Machine-learning estimates, not calculations

cubic LuMg(110) on a cubic LaNi₂(111) substrate was studied in ML-predicted r2SCAN+rVV10, where its work of separation equals 2.2 J/m². Within ML-predicted r2SCAN+rVV10, P6/mmm YB2(10-11) on P63mc CdS(11-20) (remark: this method failed a lab check: work of separation) is found to have a work of separation of 1.79 J/m². cubic ThRh₃(100) on a cubic lead sulfide (100) substrate was studied in ML-predicted r2SCAN+rVV10 (remark: this method failed a lab check: work of separation), where its work of separation equals 3.13 J/m². Within ML-predicted r2SCAN+rVV10, rhombohedral nickel titanate (0001) on a hexagonal lithium phosphide (101̄0) substrate is found to have a work of separation of 1.69 J/m². Pnma PdGe(101) on P63/mmc Zr(0001) was studied in ML-predicted r2SCAN+rVV10, where its work of separation equals 3.65 J/m². Within ML-predicted r2SCAN+rVV10, cubic silicon(110) on a hexagonal SrAgP(101̄0) substrate is found to have a work of separation of 1.23 J/m². Within ML-predicted r2SCAN+rVV10, hexagonal thulium(101̄1) on a rhombohedral cesium dichloroiodide (101̄1) substrate (remark: this method failed a lab check: work of separation) is found to have a work of separation of 2.81 J/m². Within ML-predicted r2SCAN+rVV10, orthorhombic gallium(001) on a trigonal Ag₂BaS₂(0001) substrate (remark: this method failed a lab check: work of separation) is found to have a work of separation of 1.17 J/m². hexagonal ThNi₂(0001) on an orthorhombic Cr₃C(010) substrate was studied in ML-predicted r2SCAN+rVV10, where its work of separation equals 5.53 J/m². F-43m InAs(110) on Fm-3m CaF2(110) was studied in ML-predicted r2SCAN+rVV10, where its work of separation equals 0.32 J/m². Within ML-predicted r2SCAN+rVV10, P6/mmm SrPd5(10-10) on Pmmn Cu3Sn(001) is found to have a work of separation of 3.12 J/m². Within ML-predicted r2SCAN+rVV10, cubic germanium telluride (111) on an orthorhombic strontium metavanadate (100) substrate is found to have a work of separation of 0.38 J/m².